ML estimates (not calculations)

an ML model of a learned potential run on amorphous As16Sb8Te76 finished: mass per unit volume = 5.79 g/cc